Machine-learning estimates, not calculations

According to surrogate r2SCAN+rVV10, Pm-3m ThTe(110) on P63/mmc YSF(10-10) (remark: this method failed a lab check: work of separation) has a W_sep of 1.3 J/m^2. At the surrogate r2SCAN+rVV10 level, the Fm3̄m Xe (110)/R3̄m RbLuO₂ (101̄4) interface shows a W_sep of 0.2 J/m^2. At the surrogate r2SCAN+rVV10 level, the Cmcm CaAg (001)/Fm3̄m SrF₂ (110) interface (remark: this method failed a lab check: work of separation) shows a W_sep of 0.9 J/m^2. According to surrogate r2SCAN+rVV10, the Pm3̄n Nb₃Ge (110)/Fd3̄m MgCu₂ (100) interface has a W_sep of 3.6 J/m^2. At the surrogate r2SCAN+rVV10 level, the P6/mmm ZrB₂ (0001)/Fd3̄m HfMo₂ (111) interface shows a W_sep of 8.1 J/m^2. At the surrogate r2SCAN+rVV10 level, the P4mm BaTiO₃ (100)/Pm3̄m Na₃OCl (100) interface shows a W_sep of 2 J/m^2. At the surrogate r2SCAN+rVV10 level, the P6₃/mmc Ru (101̄1)/Pm3̄m TbMg (110) interface shows a W_sep of 3.9 J/m^2. At the surrogate r2SCAN+rVV10 level, the P6₃/mmc Er (0001)/R3̄m KPrO₂ (0001) interface (remark: this method failed a lab check: work of separation) shows a W_sep of 0.4 J/m^2. At the surrogate r2SCAN+rVV10 level, the Im3̄m Ta (110)/R3̄m Ba₂PCl (101̄4) interface (remark: this method failed a lab check: work of separation) shows a W_sep of 1.4 J/m^2. According to surrogate r2SCAN+rVV10, Fd-3m Bi2Ru2O7(111) on Fm-3m MgS(100) (remark: this method failed a lab check: work of separation) has a W_sep of 0.9 J/m^2. At the surrogate r2SCAN+rVV10 level, P63mc Ru7B3(10-10) on Pm-3n Mo3Ge(100) shows a W_sep of 5.3 J/m^2. According to surrogate r2SCAN+rVV10, the Pa3̄ RuTe₂ (110)/P4₂/mnm ZnF₂ (110) interface has a W_sep of 0.6 J/m^2.